Predictions of a model fitted to DFT for possibly hypothetical materials (not calculations)

ML-r2SCAN+rVV10 predicts that amorphous As88B12 oxynitride with 46% N (remark: a learned potential made the glass) has a Young's modulus of 67 GPa. ML-HSE06 + spin-orbit coupling predicts that the InxAl1−xP (x = 0.8125)/GaAs heterojunction on a (110) GaAs substrate (remark: this method failed a lab check) has a CBM of GaAs relative to In0.8125Al0.1875P of -0.10 eV. an ML model of a dielectric-dependent hybrid + spin-orbit coupling gives the SrHfO3/LaScO3 heterojunction on a (001) PbZr0.5Sn0.5O3 substrate (remark: this method failed a lab check) a VBM of SrHfO3 relative to LaScO3 of -0.51 eV. ML-r2SCAN meta-GGA predicts that the (112) surface of RaTi6O13 (P-1) has an E_vac − E_VBM of 7.27 eV. ML-DFT (PBEsol) gives Zr2Ta2C3 (C2/m, no. 12) a shear modulus μ of 148 GPa. ML-HSE06 + spin-orbit coupling predicts that the InxGa1−xSb (x = 0.1875)/InxGa1−xSb (x = 0.0625) heterojunction on a (110) InP substrate (remark: this method failed a lab check) has a VBM of In0.1875Ga0.8125Sb relative to In0.0625Ga0.9375Sb of 0.06 eV. ML-DFT-LDA gives MgTiRh (P4/nmm, no. 129) an enthalpy of formation of -0.53 eV per atom. ML-r2SCAN meta-GGA predicts that Pt3Cd on amorphous SiO2 (remark: a learned potential made the glass; this method failed a lab check) has an effective work function (EWF) of 4.31 eV.